Rough figures, taken from calculations and perturbed at random.

Checked the approximate r2SCAN meta-GGA (2−/3−) triple acceptor level above the valence band for C on Si's site next to a vacancy of N in β-Si3N4 (P63/m) (remark: C_Si–v_N(-3) can rearrange into a lower defect; C_Si–v_N can rearrange into a lower defect) and got 3.77 eV.
Question: For a substitutional C impurity at the O site adjacent to H in an interstitial position in bixbyite In2O3 (Ia-3, No. 206) (remark: the host may rearrange around C_O–H_i(+5); C_O–H_i(+5) may not be converged; C_O(+6) may not be converged), what is the E_b (Fermi energy at mid-gap, isolated defects minus complex) in approximate HSE06 hybrid DFT? Answer: -1.12 eV.
Our approximate r2SCAN meta-GGA estimate of the energy of the lowest-lying structure found with net charge -1 and pair distance 3.85 Å, referenced to the closest pair for a substitutional N impurity adjacent to a substitutional Zn impurity in c-Si is 1.2 eV.
The E_b ((La_Hf–N_O)^•• formed from La_Hf′ + N_O^•••, isolated defects minus complex) obtained with approximate HSE06 hybrid DFT for La on Hf's site next to N on O's site in monoclinic HfO2 (P21/c) (remark: La_Hf–N_O(+2) has rearranged away from the named sites; the host may rearrange around La_Hf–N_O(+2); the host may rearrange around N_O(+3)) is about 1.25 eV.
The predicted ΔΦ_Bn for Ga for Si in plane 1 (site 1, with 3 Ti, 2 Ge and 1 Si as neighbours) at a contact of amorphous Ti0.62(Si,Ge)0.38 on Si0.5Ge0.5, sample 3, using approximate HSE06 with spin–orbit coupling, is 0.00 eV.
